Formula; Symmetry; Method; Compression modulus [GPa]
BaLiTe4C8; P-6, No. 174; ML-DFT-r2SCAN; 51